Machine-learning estimates, not calculations

With ML-estimated r2SCAN+rVV10, we obtain for Im-3m Ir3Ge7(100) on I-42d CuAlTe2(001) (remark: this method failed a lab check: work of separation) an ideal work of separation (W_sep) of 1.5 J m-2. With ML-estimated r2SCAN+rVV10, we obtain for an IrO₂(110)/HfRu(100) stack an ideal work of separation (W_sep) of 6.31 J m-2. With ML-estimated r2SCAN+rVV10, we obtain for a LaYO₃(100)/cubic GeTe(110) stack an ideal work of separation (W_sep) of 1.01 J m-2. With ML-estimated r2SCAN+rVV10, we obtain for R-3m RbErO2(0001) on P63/mmc AgCoO2(0001) an ideal work of separation (W_sep) of 0.73 J m-2. Calculations on Sn(100) on MgCO3(10−14) (calcite structure) with ML-estimated r2SCAN+rVV10 (remark: this method failed a lab check: a work of adhesion's change between two substrates) yield a separation work of 0.33 J m-2. Calculations on a NiSb₂(110)/BaTe₃(001) stack with ML-estimated r2SCAN+rVV10 (remark: this method failed a lab check: work of separation) yield an ideal work of separation (W_sep) of 0.82 J m-2. With ML-estimated r2SCAN+rVV10, we obtain for a SrPd₂(100)/Ba₃GeO(010) stack (remark: this method failed a lab check: work of separation) an ideal work of separation (W_sep) of 1.29 J m-2. With ML-estimated r2SCAN+rVV10, we obtain for a Nb₃Ge(100)/β-Co(100) stack an ideal work of separation (W_sep) of 4.27 J m-2. With ML-estimated r2SCAN+rVV10, we obtain for a SrSe(100)/RuSi(100) stack an ideal work of separation (W_sep) of 1.02 J m-2. Calculations on a LaSF(001)/FeP₂(101) stack with ML-estimated r2SCAN+rVV10 yield an ideal work of separation (W_sep) of 1.15 J m-2. With ML-estimated r2SCAN+rVV10, we obtain for Y₂Si₂O₇(110) with an Al₃Sc(111) overlayer (remark: this method failed a lab check: a work of adhesion's change between two substrates) a separation work of 1.12 J m-2. With ML-estimated r2SCAN+rVV10, we obtain for a TaNi₂(110)/BaS(100) stack (remark: this method failed a lab check: work of separation) an ideal work of separation (W_sep) of 1.09 J m-2. With ML-estimated r2SCAN+rVV10, we obtain for a VTc(100)/CsN₃(101) stack (remark: this method failed a lab check: work of separation) an ideal work of separation (W_sep) of 0.94 J m-2. With ML-estimated r2SCAN+rVV10, we obtain for a cubic ZrO₂(111)/OsAl₂(001) stack an ideal work of separation (W_sep) of 1.87 J m-2. With ML-estimated r2SCAN+rVV10, we obtain for Fm-3m ScS(100) on I4/m Ti5Te4(110) an ideal work of separation (W_sep) of 0.76 J m-2. Calculations on a Mo₂GaC(0001)/In₄Te₃(010) stack with ML-estimated r2SCAN+rVV10 (remark: this method failed a lab check: work of separation) yield an ideal work of separation (W_sep) of 1.75 J m-2. With ML-estimated r2SCAN+rVV10, we obtain for a PdGe(111)/ThNi₂(0001) stack an ideal work of separation (W_sep) of 3.62 J m-2. Calculations on Pb(111) on WO2(111) (tugarinovite structure) with ML-estimated r2SCAN+rVV10 (remark: this method has passed no lab check, and failed one on pairs that react) yield a separation work of 0.76 J m-2. With ML-estimated r2SCAN+rVV10, we obtain for an InP(100)/FeAs₂(101) stack an ideal work of separation (W_sep) of 2.02 J m-2. Calculations on B-terminated VB₂(0001) with a Sr(111) overlayer with ML-estimated r2SCAN+rVV10 (remark: this method has passed no lab check, and failed one on pairs that react) yield a separation work of 2.94 J m-2. Calculations on a LaZn(100)/Mo(111) stack with ML-estimated r2SCAN+rVV10 yield an ideal work of separation (W_sep) of 3.74 J m-2. With ML-estimated r2SCAN+rVV10, we obtain for a Mo₅Si₃(110)/W₂B(211) stack an ideal work of separation (W_sep) of 4.85 J m-2. Calculations on a Zr₃Te(110)/ZnF₂(100) stack with ML-estimated r2SCAN+rVV10 (remark: this method failed a lab check: work of separation) yield an ideal work of separation (W_sep) of 2.86 J m-2. Calculations on a SrPd₂(111)/Cu₂HgGeS₄(103) stack with ML-estimated r2SCAN+rVV10 (remark: this method failed a lab check: work of separation) yield an ideal work of separation (W_sep) of 1.9 J m-2.